Compound & Symmetry & Theory & Reflectivity for light of wavelength 633 nm [%] \\
\hline
TiNi$_4$Au & F$\bar{4}$3m, cubic & ML-r2SCAN & 66.9 \\
Sr$_4$Hf$_4$Mg$_7$Ga$_3$ & Amm2, orthorhombic & ML-r2SCAN & 59.6 \\
NbCu$_6$Ga$_6$ & Immm, orthorhombic & ML-r2SCAN & 56.5 \\
Cu3CrO4 & P-43m & ML-r2SCAN & 20.8 \\
ZnCu$_2$Ag$_6$Au$_3$ & I$\bar{4}$2m, tetragonal & ML-r2SCAN & 91.7 \\
Y$_3$Hf$_5$Zn$_3$Ge$_4$B$_8$ & C2, monoclinic & ML-r2SCAN & 46.8 \\
Sr$_2$Au$_4$SnSb$_3$ & P6mm, hexagonal & ML-r2SCAN+rVV10 & 49.6 \\
Ti$_4$GaAl$_5$ & P4/m, tetragonal & ML-r2SCAN & 52.8 \\
MgNi$_3$Hg$_2$ & I4$_1$/amd, tetragonal & ML-r2SCAN & 54.4 \\
ScS$_4$ & P4/mcc, tetragonal & ML-r2SCAN+rVV10 & 27.1 \\
InZnGa$_2$ & Pnma, orthorhombic & ML-r2SCAN & 83.2 \\
Er$_4$Mg$_3$Si$_2$ & R3m, rhombohedral & ML-r2SCAN & 52.4 \\
Zr$_8$ZnC$_4$ & I4/m, tetragonal & ML-r2SCAN & 43.7 \\
Mg$_2$CrHfN$_4$ & P2/m, monoclinic & ML-r2SCAN & 20.4 \\
ZrCuMg$_2$ & F$\bar{4}$3m, cubic & ML-r2SCAN & 50.0 \\
LiZrSe$_2$ & P$\bar{3}$m1, trigonal & ML-r2SCAN+rVV10 & 18.3 \\
La$_2$Ag$_4$Zn$_3$Sn & P$\bar{4}$m2, tetragonal & ML-r2SCAN & 64.6 \\
Y12Ti4P3N17 & Cmcm & ML-r2SCAN & 22.8 \\
CeAuPb & P6$_3$/mmc, hexagonal & ML-r2SCAN & 54.4 \\
ScMgZrAl & F$\bar{4}$3m, cubic & ML-r2SCAN & 55.8 \\
Li$_2$CdGe & Fm$\bar{3}$m, cubic & ML-r2SCAN & 64.2 \\
RaScSn & P4/nmm, tetragonal & ML-r2SCAN & 42.8 \\
Hf$_4$Ni$_{15}$Sn & P4/mmm, tetragonal & ML-r2SCAN & 63.2 \\
Ba$_5$Ca$_5$Ge$_6$Pd$_2$Se$_6$ & P$\bar{3}$m1, trigonal & ML-r2SCAN & 31.3 \\